At the ML-r2SCAN shifted to the HSE06 gap level, RbZr2(AsO4)3 (R-3c) shows a V-number of 45.